{"formula": "As4 Ba3 N2 Sr3", "sg": "No. 189", "xc": "ML-r2SCAN+rVV10", "predicted minimum direct band gap with spin-orbit coupling [eV]": 0.67}
{"formula": "Ge1 Hg1 K2 O4", "sg": "No. 121", "xc": "ML-r2SCAN+rVV10", "predicted minimum direct band gap with spin-orbit coupling [eV]": 2.19}
{"formula": "Hg3AsSe4I", "sg": "Pnn2", "xc": "ML-r2SCAN", "predicted minimum direct band gap with spin-orbit coupling [eV]": 1.40}
{"formula": "TlMgF3 (thallium magnesium fluoride)", "sg": "No. 161", "xc": "ML-r2SCAN+rVV10", "predicted minimum direct band gap with spin-orbit coupling [eV]": 4.43}